Surrogate-model predictions for materials that may not exist

crystal & functional & remark & Young's modulus (Y) [GPa] \\
\hline
amorphous La$_{17}$P$_{20}$N$_{34}$H$_{29}$ (at.%, 1.893 g/cm3) & ML-r2SCAN+rVV10 & a learned potential made the glass & 57 \\
amorphous C$_{60}$H$_{29}$N$_6$Si$_5$ (2.760 g/cm3) & ML-r2SCAN+rVV10 & a learned potential made the glass & 405 \\
amorphous Nb$_2$O$_5$–Al$_2$O$_3$–ZrO$_2$ (68.3 mol% Nb$_2$O$_5$, 24 mol% Al$_2$O$_3$, 7.7 mol% ZrO$_2$) & ML-r2SCAN+rVV10 & a learned potential made the glass & 79 \\
amorphous Si$_{21}$Te$_{59}$S$_{20}$ (at.%) & ML-r2SCAN+rVV10 & a learned potential made the glass & 15 \\
amorphous Al$_{0.55}$Hf$_{0.45}$O$_{0.86}$N$_{0.57}$ & ML-r2SCAN+rVV10 & a learned potential made the glass & 170 \\
amorphous B57Sc22Nb21 oxide & ML-r2SCAN+rVV10 & a learned potential made the glass & 67 \\
amorphous Si$_{0.52}$Hf$_{0.48}$O$_{1.58}$N$_{0.28}$ & ML-r2SCAN+rVV10 & a learned potential made the glass & 112 \\
amorphous Ga$_2$O$_3$–Al$_2$O$_3$–ZnO (42.7 mol% Ga$_2$O$_3$, 28.2 mol% Al$_2$O$_3$, 29.1 mol% ZnO) & ML-r2SCAN+rVV10 & a learned potential made the glass & 118 \\
amorphous In$_2$O$_3$–SiO$_2$–SnO$_2$ (58.7 mol% In$_2$O$_3$, 30.2 mol% SiO$_2$, 11.1 mol% SnO$_2$) & ML-r2SCAN+rVV10 & a learned potential made the glass & 100 \\
amorphous Ta$_2$O$_5$–TiO$_2$–HfO$_2$ (33.3 mol% Ta$_2$O$_5$, 40 mol% TiO$_2$, 26.7 mol% HfO$_2$) & ML-r2SCAN+rVV10 & a learned potential made the glass & 107 \\
amorphous Ba$_{25}$Se$_{38}$S$_{37}$ (at.%) & ML-r2SCAN+rVV10 & a learned potential made the glass & 23 \\
amorphous Cu$_{64}$W$_{25}$Y$_{11}$ (at.%) & ML-DFT-r2SCAN & a learned potential made the glass; the modulus is about 15% above a fully relaxed glass's & 97 \\
amorphous Mo64Y22La9Zr5 oxide & ML-r2SCAN+rVV10 & a learned potential made the glass & 58 \\
amorphous Ga29As13Hf58 & ML-r2SCAN+rVV10 & a learned potential made the glass & 118 \\
amorphous Ge39Zn11Se50 & ML-r2SCAN+rVV10 & a learned potential made the glass & 32 \\
amorphous Si$_{0.77}$Mg$_{0.23}$O$_{1.31}$N$_{0.31}$ & ML-r2SCAN+rVV10 & a learned potential made the glass & 104 \\
amorphous Ge34Se47Te19 & ML-r2SCAN+rVV10 & a learned potential made the glass & 19 \\
amorphous W$_{47}$Si$_{31}$Sb$_{22}$ (at.%) & ML-r2SCAN+rVV10 & a learned potential made the glass & 127 \\
amorphous Si94N6 oxide & ML-r2SCAN+rVV10 & a learned potential made the glass & 70 \\
amorphous Ge$_6$Te$_{44}$Se$_{50}$ (at.%) & ML-r2SCAN+rVV10 & a learned potential made the glass & 16 \\
amorphous Ta$_2$O$_5$–HfO$_2$ (38.9 mol% Ta$_2$O$_5$, 61.1 mol% HfO$_2$) & ML-r2SCAN+rVV10 & a learned potential made the glass & 113 \\
amorphous ZrO$_2$–La$_2$O$_3$–Al$_2$O$_3$ (56.1 mol% ZrO$_2$, 24.5 mol% La$_2$O$_3$, 19.4 mol% Al$_2$O$_3$) & ML-r2SCAN+rVV10 & a learned potential made the glass & 110 \\
amorphous Zr79B9Bi12 & ML-DFT-r2SCAN & a learned potential made the glass; the modulus is about 15% above a fully relaxed glass's & 73 \\
amorphous Ta$_2$O$_5$–MgO (42.9 mol% Ta$_2$O$_5$, 57.1 mol% MgO) & ML-r2SCAN+rVV10 & a learned potential made the glass & 106 \\